Estimates from a network trained on simulations for materials that may not exist:

Crystal  Space group  Functional  Effective hole mass parallel to the ab plane [m_0]
Ca$_2$OTe  P4/nmm, no. 129  ML-r²SCAN+rVV10  0.92